melilite CoSr<sub>2</sub>Ge<sub>2</sub>O<sub>7</sub> was studied in ML-r2SCAN+U, where its estimated energy band gap equals 2.69 eV.
Ga<sub>2</sub>InN<sub>3</sub> (Cmc2<sub>1</sub>, #36) was studied in ML-r2SCANh, where its high-frequency dielectric constant equals 5.73.
Within ML-r2SCAN+rVV10, Im-3m K(100) on I4/mmm TiAl3(101) (remark: this method failed a lab check) is found to have a work of separation per unit area of 0.96 J/m2.
Within ML-r2SCAN meta-GGA, Sn<sub>5</sub>In<sub>5</sub>AlTe (R3m, #160) is found to have an ω<sub>p</sub> of 2.19 eV.
Within ML-r2SCAN+rVV10, bilayer CsF(H<sub>2</sub>O)<sub>2</sub> (remark: this method failed a lab check) is found to have a separation energy per unit area of 0.534 J/m2.
Within ML-HSE06 hybrid DFT, magnesium-site chromium (Cr<sub>Mg</sub>) in magnesium metasilicate (MgSiO<sub>3</sub>) (R-3, #148) (remark: further charges may be stable) is found to have a (0/−) CTL above the VBM of 7.17 eV.
Ir<sub>2</sub>Ga<sub>6</sub>Sr<sub>7</sub>NaO<sub>24</sub> (P1, #1) was studied in ML-HSE06 hybrid DFT, where its estimated energy band gap equals 0.91 eV.
Within ML-r2SCAN meta-GGA, a (10-13)-oriented surface of Hf<sub>2</sub>VN<sub>3</sub> (P-3m1, #164) is found to have an electron work function of 2.94 eV.
Within ML-r2SCAN+U, Mn<sub>4</sub>Pb<sub>5</sub>O<sub>9</sub> (Cm, #8) is found to have an effective mass of holes of 2.17 mₑ.
the 1L-MoSe<sub>2</sub>–a-Al<sub>0.9</sub>Hf<sub>0.1</sub>O<sub>1.55</sub> interface was studied in ML-r2SCAN with hybrid band edges (remark: a learned potential made the glass; this method failed a lab check), where its electron injection barrier equals 1.81 eV.
Within ML-r2SCAN+rVV10, NCoC3O3 (I41/amd) is found to have a K<sub>0</sub> of 39.3 GPa.
Within ML-r2SCAN meta-GGA, AlPdEu (Pnma, #62) is found to have an ω<sub>p</sub> of 2.82 eV.